Properties predicted by machine learning for known or invented materials (not first-principles results).

## Mn2SnSO7 (Pm-3m)
ML-HSE06, on the structure from r2SCAN+U results
electronic permittivity: 3.42